{"compound": "Y₂Hf₉ScCr₂Ir₄", "space_group": "Pmc2₁, orthorhombic", "method": "ML-r²SCAN", "least unscreened plasma energy over polarisations [eV]": 1.34}
{"compound": "Sc2Rh5GeN2", "space_group": "P4/mbm", "method": "ML-r²SCAN", "least unscreened plasma energy over polarisations [eV]": 1.96}